Machine-learning estimates, not calculations

formula  symmetry  case  method  remark  result
silicon  -  vanadium interstitial paired with Sb at a substitutional site  ML-estimated DFT-HSE06  shallow levels aren't counted  (+/0) thermodynamic transition level above the valence band edge 0.95 eV
monoclinic hafnium oxide  P2$_1$/c  N interstitial paired with a Lu substitutional on Hf (N$_\text{i}$–Lu$_\text{Hf}$)  estimated DFT-HSE06  shallow levels aren't counted  (0/-) thermodynamic transition level above the valence band edge 2.83 eV
4H-silicon carbide  P6$_3$mc  Ti substitutional on C paired with an In substitutional on C (Ti$_\text{C}$–In$_\text{C}$)  estimated DFT-HSE06  shallow levels aren't counted  (+/0) thermodynamic transition level above the valence band edge 1.35 eV
theta-alumina  -  N interstitial paired with a Si substitutional on Al (N$_\text{i}$–Si$_\text{Al}$)  estimated DFT-HSE06  shallow levels aren't counted  (3+/2+) thermodynamic transition level above the valence band edge 0.17 eV
quartz (silica)  P3$_2$21  Cd substitutional on Si paired with a C substitutional on O (Cd$_\text{Si}$–C$_\text{O}$)  estimated DFT-HSE06  shallow levels aren't counted  (-/2-) thermodynamic transition level above the valence band edge 5.63 eV
monoclinic gallium oxide  -  Ga-site vacancy paired with a Li substitutional on Ga (V$_\text{Ga}$–Li$_\text{Ga}$)  ML-predicted DFT-HSE06  shallow levels aren't counted  (2+/+) thermodynamic transition level above the valence band edge 0.76 eV